Neither calculated nor measured, every value below is a machine-learned model's estimate of what the named method would find. Some random noise has been added.

The overall binding energy obtained with ML-predicted HSE06 for a vacancy whose nearest neighbours include one Be and one Ga in Ge (remark: all defects neutral) is 1.01 eV.
At the ML-predicted HSE06 level, the binding energy Eb for neutral defects (energy cost of separating the pair) for the Zr-Na pair (Zr_{i}–Na_{Ge}) in zinc-blende SiGe (ordered arrangement of the alloy atoms) is 2.69 eV.
The ML-predicted HSE06 result for the binding energy of the added interstitial of an extra iron atom between lattice sites held at a single SeV defect in diamond cubic Si (Fd-3m) (remark: all defects neutral) is 3.2 eV.
What does ML-predicted HSE06 give for the complex binding energy for neutral pair from neutral constituents (isolated defects minus complex) of a defect pair of substitutional magnesium and a titanium interstitial defect in Si (silicon)? 2.2 eV.
ML-predicted HSE06 | Ru replacing Si adjacent to W replacing Ge in zinc blende SiGe (ordered alloy) | Eb (> 0 is attractive) for neutral pair from neutral constituents | 1.8 eV
The binding energy of the complex for neutral pair from neutral constituents (energy released on pairing) obtained with ML-predicted HSE06 for a nearest-neighbor Be_Si–Mg_Si pair in silicon-I is about 1.4 eV.
ML-predicted HSE06 predicts the pairing energy (neutral pair from neutral constituents, positive = bound) for the Sc_i–Zn_i pair in zinc blende SiGe (long-range-ordered alloy) to be 1.25 eV.
Entry for interstitial tantalum bound to a vacancy decorated with three Se on adjacent substitutional sites in silicon-I (remark: all defects neutral): ML-predicted HSE06 binding energy of the added interstitial = 1.5 eV.
Next is Ga on Si's site next to Pt on Si's site in zinc-blende SiGe (F-43m, an ordered alloy), where ML-predicted HSE06 puts the E_b (neutral pair from neutral constituents, positive means attraction) at 0.4 eV.
If ML-predicted HSE06 is used for the palladium-molybdenum pair (Pd(Si)–Mo(i)) in Si, the resulting binding energy (positive if they attract) (between neutral defects) is 2.2 eV.
For Na incorporated on the Ge sublattice complexed with Sc incorporated on the Si sublattice (NaGe–ScSi) in zinc-blende GeSi (ordered alloy), ML-predicted HSE06 gives the binding energy (positive if they attract) (between neutral defects) as about 2.6 eV.
Note that the ML-predicted HSE06 trap binding energy (last interstitial only, all species neutral, positive if trapped) for a dopant-vacancy complex of composition BeV in diamond-cubic Ge (Fd-3m) with a single niobium interstitial attached is 3.07 eV.
The ML-predicted HSE06 value of the interstitial-to-cluster binding energy for a single tungsten interstitial bound to a vacancy with one Be on neighbouring lattice sites in α-germanium (remark: all defects neutral) is 3.23 eV.
When a nearest-neighbor B_Ge–Cl_i pair in α-germanium is treated with ML-predicted HSE06, the pairing energy (positive = bound) for neutral defects is 1.0 eV.
The pair binding energy (positive = bound) for neutral defects that ML-predicted HSE06 assigns to Ag on Ge's site next to interstitial Ni in zinc-blende SiGe (F-43m, an ordered alloy) is 1.58 eV.
Applied to the Ca_Ge–Pt_Si complex in zinc blende Si0.5Ge0.5 (atomically ordered alloy), ML-predicted HSE06 gives the binding energy Eb (neutral defects, positive if bound) as 1.66 eV.
Next is the vacancy-centred Se4V cluster in diamond cubic Si (Fd-3m) (remark: all defects neutral), where ML-predicted HSE06 puts the total cluster binding energy at about 10.7 eV.
When a vacancy whose nearest neighbours include four Sb in diamond cubic silicon (Fd3̄m, no. 227) with a single carbon interstitial attached is treated with ML-predicted HSE06, the neutral-interstitial binding energy is 0.8 eV.
